TiMnCoGa (#194) / ML-r2SCAN meta-GGA / plasma frequency 2.72 eV